Task: estimate the ML-r²SCAN and r²SCAN+rVV10 result for TlCrP2Se7 [C2].
Answer: electronic permittivity 7.83

Task: estimate the ML-DFT-r2SCAN result for YAcNpO6 [P-31c].
Answer: bulk modulus 120 GPa

Task: estimate the ML-r²SCAN+rVV10 result for Sc8Fe8SnGe7Te8 [Cmmm].
Answer: predicted band gap 0.00 eV

Q: What does ML-r²SCAN with hybrid band edges give for a film of Hf0.8Al0.2O1.9 on Ga2AsP (remark: a learned potential made the glass; this method failed a lab check)?
A: The electron barrier is 1.79 eV.

Task: estimate the ML-r²SCAN with HSE06 band edges result for a potassium substitutional on barium in BaAl(BO3)F2 (BABF) [P-62c] (at the allowed chemical potentials that minimize its formation energy) (remark: further charges may be stable).
Answer: formation energy with Fermi level in mid gap -0.65 eV

Task: estimate the ML-DFT-HSE06 result for a silicon substitutional on arsenic in MgAs4 [P4_12_12] (remark: further charges may be stable).
Answer: transition level above valence band (0/-1) 0.24 eV

Task: estimate the ML-DFT-r2SCAN result for a neutral magnesium vacancy defect in MgTaN2 [P6_3/mmc] (magnesium chemical potential at its upper limit).
Answer: formation energy 1.43 eV

Task: estimate the ML-DFT-r2SCAN result for Ba2YO3Br [P4/nmm].
Answer: predicted band gap 4.03 eV

Task: estimate the ML-DFT-PBEsol result for the (010) surface of Sc3ZrN3 [Cm].
Answer: work function 2.77 eV

Q: What does ML-DFT-HSE06 give for ordered Mg0.5Zn0.5Sb2 [P2_1/c]?
A: The electronic permittivity is 12.4.

Task: estimate the ML-DFT-PBEsol result for the (010) surface of BaNiAlTiN2 [P21/m].
Answer: surface energy 0.88 J/m2

Task: estimate the ML-r²SCAN+rVV10 result for GeO2-SiO2-La2O3-Nb2O5 glass (38.3 mol% SiO2, 15.4 mol% La2O3 and 8 mol% Nb2O5, balance GeO2) (remark: a learned potential made the glass).
Answer: Young's modulus 67 GPa

Q: What does ML-DFT-r2SCAN give for a neutral oxygen vacancy defect in MnW3O12 [P-1] (oxygen chemical potential at its upper limit)?
A: The formation energy is 0.81 eV.

Task: estimate the ML model of a dielectric-dependent hybrid + SOC result for SrSn0.25Ti0.75O3/Sr0.5Pb0.5TiO3 on SrHf0.5Sn0.5O3(001) (remark: this method failed a lab check).
Answer: electron barrier from the first layer into the second -0.15 eV

Task: estimate the ML-r²SCAN+rVV10 with HSE06 band edges result for a TaSe2 contact to monolayer TiS3 (remark: this method failed a lab check).
Answer: electron barrier 0.79 eV

Q: What does ML-DFT-r2SCAN give for MnNi6Al5 [Cmmm]?
A: The shear modulus is 75 GPa.

Task: estimate the ML-r²SCAN+rVV10 with HSE06 band edges result for Lu2O3(110) contacted by NiGe(101) (remark: this method failed a lab check).
Answer: electron barrier 2.34 eV

Task: estimate the ML-DFT-r2SCAN result for Mg4Rh3Li(101) [I4/mmm].
Answer: work function 3.47 eV

Q: What does ML-r²SCAN with HSE06 band edges give for VNi2 on a CdSe(10-10) substrate (remark: this method failed a lab check)?
A: The electron barrier is -0.16 eV.

Q: What does ML-r²SCAN+rVV10 with HSE06 band edges give for the InAs(100)/InSb(111)A heterojunction?
A: The valence offset (film less substrate) is -0.34 eV.

Q: What does ML-r²SCAN+rVV10 give for CsCrP2Se7 [C2]?
A: The predicted band gap is 1.64 eV.

Q: What does ML-DFT-r2SCAN give for ordered BaIn0.5Ga3.5 [P-4m2]?
A: The plasma frequency is 4.02 eV.

Q: What does ML-DFT-r2SCAN give for HfO2-MgO-SrO-La2O3 glass (28.9 mol% MgO, 15.5 mol% SrO and 3.1 mol% La2O3, balance HfO2) (remark: a learned potential made the glass)?
A: The static dielectric constant is 16.4.

Task: estimate the ML-DFT-r2SCAN result for Al/Sc site exchange in ordered Sc0.5Al0.5N [Pmc2_1] (charge: 0).
Answer: energy to exchange two nearby atoms -0.34 eV